Estimates, from a fitted model

For each compound: ML-estimated band gap E_g [eV]; ML-estimated thermal conductivity k [W/(m K)]; ML-estimated high-frequency dielectric constant; ML-estimated ΔH_f [eV per atom]
Sr0.1Pd0.9S2 is 0.94 6.5 11.8 -0.41
Cu0.5GeBi1.715Pb0.035S4 is 1.08 0.74 10.9 -0.38
Ag3SeI0.84Br0.16 is 0.89 0.21 7.2 -0.20
GePbSe3 is 1.56 0.64 9.0 -0.41
Zn0.63Sr0.37O is 3.79 3.6 3.79 -2.3
PrFeS3 is 0.69 1.5 10.0 -1.5
orthorhombic Ba3Ir2O7 (Ccce) is 0.24 2.2 9.2 -2.1
K2Ga2S5 is 2.99 1.6 4.09 -1.1
CaMg4.75Cd0.25Sb4 is 0.93 1.7 10.5 -0.62
Rb2KInCl6 is 4.55 0.8 2.56 -2.0
TiSn0.92Hf0.08O3 is 1.86 4.1 5.6 -2.6
Mg2SiSe4 is 3.02 1.7 5.5 -1.1
GaH6SeO2F3 is 4.74 1.4 2.49 -1.4
Ga1.97Cu0.03Se2.95 is 2.10 2.2 6.7 -0.8
Ca3TaGa3Ge2O14 is 4.80 1.5 3.23 -2.7
Y2Zr1.3Ce0.7O7 is 3.35 2.6 4.20 -3.9
tetragonal Na0.1013Ge0.365Cu0.5737Ga0.62S2 (I-42d) is 2.51 1.6 6.0 -0.70
PdGaSbO6 is 2.08 12 5.6 -1.4
ZnHg2Se3 is 0.55 0.9 9.3 -0.42
Li3FS3Te0.03Se0.97 is 2.40 1.2 4.39 -1.3
Ba0.01Sr0.99MnS2 is 2.45 2.1 5.2 -1.7
Tl5Hg1.6Sn0.4I4Br5 is 2.25 0.22 5.5 -0.69
Y0.99Eu0.01PO4 is 8.57 10 3.04 -3.4
Dy2O2(SeO4) is 4.69 3.4 3.56 -2.7
K0.92Ag0.08Cl is 6.43 1.8 2.22 -2.1
Na2ZrO3 is 5.58 4.2 3.36 -2.9
S2SmTl is 2.03 1.2 7.0 -1.7
ZnHg2Te4 is 0.79 0.58 12.1 -0.24
R-3 Mg0.8Ni0.2TiO3 is 2.94 3.5 4.32 -3.1
CuAsSe1.19S0.81 is 1.35 1.4 13.0 -0.23
Cs3Sb1.88Bi0.12Cl9 is 2.89 0.36 3.63 -1.6
I-42m Ag2SnHgS4 is 1.26 0.79 7.2 -0.30